Estimates for ideal, clean interfaces

## rhombohedral BiFeO3(11-20) on perovskite GdGaO3(001)
ML-r2SCAN+rVV10 results
work of separation: 3.26 J/m²

## P42/mnm TiO2(100) on C2/c SrAl4O7(100)
ML-r2SCAN+rVV10 results
work of separation: 0.7 J/m²

## cubic La(111) on cubic LaMg2(111)
ML-r2SCAN+rVV10 results
work of separation: 1.89 J/m²

## SrO-terminated cubic perovskite-structured SrTiO3(001)/In(101) interface
ML-r2SCAN+rVV10 results
remark: this method failed a lab check: a work of adhesion's change between two substrates
work of separation: 0.62 J/m²

## R-3m Bi2Se3(0001) on I222 Ag2BaSnSe4(010)
ML-r2SCAN+rVV10 results
work of separation: 0.23 J/m²

## orthorhombic SrSi6N8(010) on TiSi2-type RuAl2(001)
ML-r2SCAN+rVV10 results
work of separation: 2.32 J/m²

## hexagonal BaAg5(10-10) on L12 CuAu3(100)
ML-r2SCAN+rVV10 results
work of separation: 2.14 J/m²

## half-Heusler ThNiSn(110) on trigonal ZrS2(0001)
ML-r2SCAN+rVV10 results
work of separation: 1.27 J/m²

## orthorhombic Y4C5(100) on orthorhombic Ru2Si(100)
ML-r2SCAN+rVV10 results
work of separation: 2.74 J/m²

## L12 Ni3Si(100) on tetragonal HfO2(001)
ML-r2SCAN+rVV10 results
remark: this method failed a lab check: work of separation
work of separation: 1.98 J/m²

## trigonal MgBr2(0001) on hexagonal Al5C3N(0001)
ML-r2SCAN+rVV10 results
work of separation: 0.27 J/m²

## I4/mcm Zr2Si(001) on Pm-3m CoGa(110)
ML-r2SCAN+rVV10 results
work of separation: 3.67 J/m²

## orthorhombic Zr3AlN(010) on fcc Pt(100)
ML-r2SCAN+rVV10 results
work of separation: 6.18 J/m²

## cubic LaPd3(111) on wurtz-stannite Cu2MgSiS4(110)
ML-r2SCAN+rVV10 results
remark: this method failed a lab check: work of separation
work of separation: 1.26 J/m²

## CsCl-type TbZn(110) on hexagonal PbI2(0001)
ML-r2SCAN+rVV10 results
remark: this method failed a lab check: work of separation
work of separation: 1 J/m²

## hexagonal NiAs(10-10) on monoclinic TaSb2(001)
ML-r2SCAN+rVV10 results
work of separation: 2.5 J/m²

## antiperovskite Ti3InN(100) on cubic RuGe(100)
ML-r2SCAN+rVV10 results
remark: this method failed a lab check: work of separation
work of separation: 3.52 J/m²

## fcc Ni(111) on cubic Pd16S7(110)
ML-r2SCAN+rVV10 results
work of separation: 3.11 J/m²

## Fd-3m Ti2C(110) on Pa-3 PdAs2(110)
ML-r2SCAN+rVV10 results
work of separation: 4.35 J/m²

## L12 CuAu3(110) on cementite-type Cr3C(010)
ML-r2SCAN+rVV10 results
work of separation: 4.26 J/m²

## Pm-3m YAg(110) on Pnma IrGe(101)
ML-r2SCAN+rVV10 results
work of separation: 3.07 J/m²

## cubic HoTl(111) on cubic HfW2(111)
ML-r2SCAN+rVV10 results
work of separation: 4 J/m²

## R-3m Sr3V2O8(01-12) on Fd-3m ZnAl2O4(100)
ML-r2SCAN+rVV10 results
work of separation: 1.61 J/m²

## trigonal MgBe2N2(0001) on hexagonal perovskite Ba5Nb4O15(0001)
ML-r2SCAN+rVV10 results
work of separation: 0.87 J/m²